- ceria (110) [Fm-3m]/lanthanum hafnate (110) [Fd-3m] heterojunction: ML-r²SCAN+rVV10 with HSE06 band edges conduction offset (film less substrate) -2.3 eV
- boron nitride (110) [F-43m]/magnesium metagermanate (11-1) [C2/c] heterojunction: ML-r²SCAN+rVV10 with HSE06 band edges conduction offset (film less substrate) 2.5 eV
- AlGaAs$_2$ (112) [P-4m2] [zincblende (110)]/cesium lead chloride (100) [Pm-3m] heterojunction: ML-r²SCAN+rVV10 with HSE06 band edges conduction offset (film less substrate) 0.7 eV
- actinium oxychloride (001) [P4/nmm]/gallium oxide (100) [C2/m] heterojunction, coincidence cell 2: ML-r²SCAN+rVV10 with HSE06 band edges conduction offset (film less substrate) 1.6 eV
- germanium telluride (110) [Fm-3m]/scandium vanadate (100) [I4$_1$/amd] heterojunction: ML-r²SCAN+rVV10 with HSE06 band edges conduction offset (film less substrate) 0.1 eV
- germanium (100) [Fd-3m]/Sr$_2$ZnN$_2$ (001) [I4/mmm] heterojunction: ML-r²SCAN+rVV10 with HSE06 band edges conduction offset (film less substrate) -0.1 eV
- I-42m Zr3GeO8(001) on Cm AlGa3N4(010) [wurtzite (11-20)]: ML-r²SCAN+rVV10 with HSE06 band edges conduction offset (film less substrate) 0.4 eV
- silver gallium selenide (101) [I-42d]/zinc oxide (10-10) [P6$_3$mc] heterojunction: ML-r²SCAN+rVV10 with HSE06 band edges conduction offset (film less substrate) 0.3 eV
- Sr$_3$BiN (110) [Pm-3m]/TiPtSn (110) [F-43m] heterojunction: ML-r²SCAN+rVV10 with HSE06 band edges conduction offset (film less substrate) -0.4 eV
- MgB$_9$N (0001) [R-3m]/Ca$_4$As$_2$O (110) [I4/mmm] heterojunction: ML-r²SCAN+rVV10 with HSE06 band edges conduction offset (film less substrate) -0.2 eV
- La$_4$Ti$_3$O$_{12}$ (0001) [R-3]/Ba$_2$NF (10-14) [R-3m] heterojunction: ML-r²SCAN+rVV10 with HSE06 band edges conduction offset (film less substrate) -0.3 eV
- calcium fluoride (110) [Fm-3m]/HZO (001) [P-1] [baddeleyite (001)] heterojunction: ML-r²SCAN+rVV10 with HSE06 band edges conduction offset (film less substrate) 1.6 eV